orthorhombic BaCaAl4O8 (barium calcium aluminum oxide) (Imm2) by ML-DFT (r2SCAN) → me* 0.43 m_e
monoclinic Cl13InK2Na4Sc2 (C2) by ML-r2SCAN+rVV10 → me* 10.1 m_e
PdS2O6F2 (P-3) by ML-r2SCAN+rVV10 → me* 27.6 m_e
orthorhombic Ag2Ge3Li2O9Zn3 (Fdd2) by ML-DFT (r2SCAN) → me* 0.58 m_e
orthorhombic KCuBr3 (potassium copper bromide) (C222_1) by ML-r2SCAN+rVV10 → me* 3.5 m_e
monoclinic NpWO6 (neptunium tungsten oxide) (Pc) by ML-r2SCAN+U → me* 2.29 m_e
orthorhombic In2GaMo3O9 (indium gallium molybdenum oxide) (Pca2_1) by ML-r2SCAN+U → me* 0.45 m_e
tetragonal AsB4P3 (I-42m) by ML-r2SCAN+rVV10 → me* 0.35 m_e
tetragonal C8Cs4N8S8U (P4/n) by ML-r2SCAN+rVV10 → me* 30 m_e
orthorhombic K3TaO4 (potassium tantalum oxide) (Pmn2_1) by ML-DFT (r2SCAN) → me* 0.58 m_e
Ba2SmMgN3 (Pc) by ML-DFT (r2SCAN) → me* 0.67 m_e
rhombohedral Ca5Ga4O19Sb4Si (R3) by ML-DFT (r2SCAN) → me* 1.18 m_e
Ba3Dy2S5I2 (I4/mmm) by ML-DFT (r2SCAN) → me* 0.53 m_e
orthorhombic Pb2FePuO8 (lead iron plutonium oxide) (Cmmm) by ML-DFT (r2SCAN) → me* 3.3 m_e
monoclinic H9C8S2N3O2 (P2_1/m) by ML-r2SCAN+rVV10 → me* 5.0 m_e
orthorhombic Hf6O11 (hafnium oxide) (Pmm2) by ML-DFT (r2SCAN) → me* 1.79 m_e
trigonal AsCl6MnRb (P312) by ML-r2SCAN+U+rVV10 → me* 2.21 m_e
monoclinic SSiTe (P2_1/c) by ML-r2SCAN+rVV10, without spin-orbit coupling, over all directions → me* 0.84 m_e
orthorhombic Cs2ZnPt2S4 (cesium zinc platinum sulfide) (Fmmm) by ML-r2SCAN+rVV10 → me* 1.11 m_e
monoclinic GeRbSe3Tl (C2/m) by ML-r2SCAN+rVV10, without spin-orbit coupling, over all directions → me* 0.98 m_e
orthorhombic Cs3F4Hf4RbSe8 (F222) by ML-r2SCAN+rVV10 → me* 0.76 m_e
triclinic Be4Hg4SSe7 (P1) by ML-DFT (r2SCAN) → me* 0.161 m_e
monoclinic Cs2La2PaS6 (cesium lanthanum protactinium sulfide) (C2/m) by ML-r2SCAN+rVV10 → me* 1.79 m_e
trigonal TlBa2FeO5 (thallium barium iron oxide) (P-3m1) by ML-r2SCAN+U → me* 0.46 m_e
KFrIn2Br4 (P2/m) by ML-r2SCAN+rVV10 → me* 0.46 m_e
triclinic HgLu2O6Si (P-1) by ML-DFT (r2SCAN) → me* 0.65 m_e
monoclinic Ti2TcO6 (titanium technetium oxide) (P2_1/c) by ML-DFT (r2SCAN) → me* 1.89 m_e
Cs3K3Th4I18 (P63/mmc) by ML-r2SCAN+rVV10 → me* 3.7 m_e
monoclinic Br4GeInK (P2_1/m) by ML-r2SCAN+U+rVV10 → me* 0.71 m_e
monoclinic Li2H20C23N6Cl4 (Cm) by ML-r2SCAN+rVV10 → me* 4.9 m_e
rhombohedral Bi2ZrO5 (bismuth zirconium oxide) (R-3m) by ML-DFT (r2SCAN) → me* 0.43 m_e
monoclinic Lu3U2O10 (lutetium uranium oxide) (C2/m) by ML-r2SCAN+U → me* 6.4 m_e